# Values estimated by a neural network for materials that may not exist

| compound | method | remark | result |
|---|---|---|---|
| Ir (001)/CaTiO3 (001) stack | ML-r2SCAN+rVV10 with HSE06 band edges | - | Schottky barrier Φn 0.59 eV |
| Al (111)/Ti-terminated PbTiO3 (100) stack | ML-r2SCAN+rVV10 | this method failed a lab check | separation work 1.27 J/m² |